# Predictions of a model fitted to DFT for materials that may not exist (not first-principles results)

Crystal & Space group & Method & Remark & Result \\
\hline
YCu$_{5}$/InAlP$_{2}$ (001) & - & ML-r²SCAN with HSE06 band edges & this method failed a lab check & p-type barrier height 1.41 eV \\
Ga$_{2}$O$_{5}$Sr$_{2}$ & Ima2, No. 46 & ML-r2SCAN meta-GGA & - & ionic dielectric constant ε$_{ion}$ 11.2 \\
Br$_{2}$HI$_{3}$Sr$_{3}$ & P1, No. 1 & ML-r²SCAN + SOC & - & α (VB spin splitting) 0.1408 eV Å \\
CoO$_{4}$Sb & P2/c, No. 13 & ML-r²SCANh & - & ferromagnetic stabilization energy relative to the lowest competing magnetic order -32 meV per magnetic atom \\
Cl$_{6}$Ga$_{2}$KNp & Pmmm, No. 47 & ML-r²SCAN+rVV10 & - & heat of formation with spin-orbit effects included -1.76 eV atom⁻¹ \\
As$_{3}$B$_{17}$Mg$_{8}$N$_{16}$Y$_{2}$ & P4mm, No. 99 & ML-r2SCAN meta-GGA & - & density of states at the Fermi level 0.0595 per eV per atom \\
Al$_{9}$CuPd$_{6}$Si$_{2}$ & P-31m, No. 162 & ML-r2SCAN meta-GGA & - & real part of the relative permittivity at 633 nm -4.5 \\
Cs2K4CdP2Te & R-3m & ML-r2SCAN meta-GGA & - & cohesive energy 2.13 eV atom⁻¹ \\